Predictions of a model fitted to DFT for real and hypothetical materials (not simulated directly):

1. triclinic FeLa3O6 (No. 2): ML-r2SCAN meta-GGA vibrational Helmholtz free energy at 298 K 17 meV atom⁻¹
2. RbH2C10O8S4 (P-1): ML-r2SCAN meta-GGA vibrational Helmholtz free energy at 298 K 98 meV atom⁻¹